Within ML-DD-RSH-CAM, a substitutional At impurity at the S site (At_{S}) in Cu2CdSiNS3 (#8) (remark: further charges may be stable) is found to have an ε(-/0) − Ev of 1.96 eV. Within ML-r2SCAN meta-GGA, HfNi2Pd (#123) is found to have a formation energy per atom of -0.58 eV atom⁻¹. Within ML-r2SCAN meta-GGA, BeIr4Zn3(211) (#140) is found to have a surface energy σ of 2.11 J/m^2. Within ML-r2SCAN meta-GGA, Sr5Cu2Ir2O13 (#2) is found to have a predicted Eg of 0.48 eV. Within ML-r2SCAN+rVV10, amorphous 40.9ZrO2·36.6TiO2·7.5Nb2O5·15.1SiO2 (remark: a learned potential made the glass) is found to have a density of 4.41 g/cm³. N on Te's site in CdZn4Te4Se (Imm2) was studied in ML-DD-RSH-CAM (remark: further charges may be stable), where its ε(-/0) − Ev equals 0.05 eV. NiFe2Ta2O9 (#36) was studied in ML-r2SCAN meta-GGA (remark: without LO-TO splitting), where its highest-frequency Γ mode without LO–TO splitting equals 858 cm⁻¹. amorphous Al0.7Zr0.3O1.65 on InAs was studied in ML-r2SCAN with hybrid band edges (remark: a learned potential made the glass; this method failed a lab check), where its ΔEc (Al0.7Zr0.3O1.65 relative to InAs) equals 3.51 eV.